Surrogate-model predictions

| formula | functional | remark | work per unit area to separate the interface into two free surfaces [J/m^2] |
|---|---|---|---|
| MoC (101̄0) (P6̄m2)/SnSe (010) (Cmcm) interface | ML-r2SCAN+rVV10 | this method failed a lab check: work of separation | 0.9 |